Estimated by a model fitted to DFT

Crystal	Method	Remark	Work of separation [J/m²]
NbB2(11-20)/TmIn3(111) stack	ML-r2SCAN+rVV10	-	2.79
Y3Ge5(001)/ThN(110) stack	ML-r2SCAN+rVV10	-	1.83
NiSb2(010)/TiAl3(001) stack	ML-r2SCAN+rVV10	-	2.33
orthorhombic BaTiO3(100)/InSb(100) stack	ML-r2SCAN+rVV10	-	0.68
Cmcm NiB(110) on Amm2 BaTiO3(100)	ML-r2SCAN+rVV10	this method failed a lab check: work of separation	1.71
InGaAs2(100) [zincblende (110)]/Dy2O3(110) stack	ML-r2SCAN+rVV10	-	0.68
Ti5Si3(10-10)/TiSi2(021) (Cmcm) stack	ML-r2SCAN+rVV10	-	3.53
cubic ZnS(110)/AlSb(110) stack	ML-r2SCAN+rVV10	-	0.46
YbHg(100)/WN(10-10) stack	ML-r2SCAN+rVV10	-	2.54
Ti5Se4(110)/ZrTe2(0001) stack	ML-r2SCAN+rVV10	-	0.52
Cr3C2(001)/DyCl3(001) stack	ML-r2SCAN+rVV10	this method failed a lab check: work of separation	1.03
Ti2N(111)/MoP(0001) stack	ML-r2SCAN+rVV10	-	5.01
TiNiSn(110)/Sr2In2O5(100) stack	ML-r2SCAN+rVV10	-	2.81
LaSn3(100)/TiIr3(100) stack	ML-r2SCAN+rVV10	-	3.68
ThTe(100)/AlInP2(001) [zincblende (100)] stack	ML-r2SCAN+rVV10	this method failed a lab check: work of separation	2.88
Pd(111)/Pd2Ge(11-21) stack	ML-r2SCAN+rVV10	-	3.55
Sr3As4(010)/cubic HfO2(111) stack	ML-r2SCAN+rVV10	-	0.7
Sc(0001)/ReO3(110)	ML-r2SCAN+rVV10	this method has passed no lab check, and failed one on pairs that react	4.08
NbIr(100)/MgAl2O4(100) stack	ML-r2SCAN+rVV10	this method failed a lab check: work of separation	2.56
Fddd Sc2Te3(001) on Cmc21 Sr2Nb2O7(010)	ML-r2SCAN+rVV10	-	0.76
tetragonal HfO2(100)/c-BN(110) stack	ML-r2SCAN+rVV10	-	2.56
cubic TaN(100)/K(110) stack	ML-r2SCAN+rVV10	-	0.49
ScSb(100)/KSnAs(10-10) stack	ML-r2SCAN+rVV10	this method failed a lab check: work of separation	0.65
Pnma BaH2(100) on Pmn21 Ag3PS4(010)	ML-r2SCAN+rVV10	-	0.91
FeAl3Si2(110)/MoSi2(101) stack	ML-r2SCAN+rVV10	-	3.09
Fe(100)/LaZn(100) stack	ML-r2SCAN+rVV10	-	3.07
Co(0001) on MoB(112) (α-MoB structure)	ML-r2SCAN+rVV10	this method has passed no lab check, and failed one on pairs that react	4.24
hexagonal NbN(10-11)/Pt2Si(112) stack	ML-r2SCAN+rVV10	-	3.54
CuGaSe2(101)/AlSb(110) stack	ML-r2SCAN+rVV10	-	0.74
Cmcm YSi(010) on P-3m1 SrMg2As2(0001)	ML-r2SCAN+rVV10	this method failed a lab check: work of separation	1.41
PtSn2(110)/GdNbO4(110) stack	ML-r2SCAN+rVV10	this method failed a lab check: work of separation	0.55
MoP(0001)/cubic SrZrO3(100) stack	ML-r2SCAN+rVV10	this method failed a lab check: work of separation	2.45